CrRhLa4 in Cmmm / ML-r2SCAN+U / Young's modulus 38.8 GPa
Cr2SeS2 in Immm / ML-r2SCAN shifted to the HSE06 gap / birefringence at long wavelengths 0.31
InHf3Ru2 in P2_1/c / ML-r²SCAN / interband ε2 (0.75 eV) 33.6
RbSrGaF6 in P3m1 / ML-r2SCAN + SOC / conduction spin splitting 0.0 meV
CrCo12In3 in P4/mmm / ML-r²SCAN / magnetisation 0.887 T
V4GeSe4Te4 in F-43m / ML-r2SCAN+U and PBEsol+U / elastic constant (C66) 32.9 GPa
K2NiMgF6 in Fm-3m / ML-r²SCAN / distance to the next valence band 0.006 eV
V2Zn3Cu3Sb2O16 in P2_1/c / ML-r²SCAN / longitudinal sound speed 5.77 km/s
YScNiSi2 in I-4m2 / ML-r²SCAN / Poisson ratio 0.247
SrCo4B4 in P4_2/n / ML-r²SCAN (remark: probably metallic, and in good metals electrons carry most of the heat) / minimum lattice thermal conductivity 1.86 W/(m K)
Y12Ni5In in Immm / ML-r²SCAN / permittivity at 633 nm (ε1) -2.4
Y2Ho3Ag5Sn5 in C2/m / ML-r²SCAN / elastic constant (C33) 136 GPa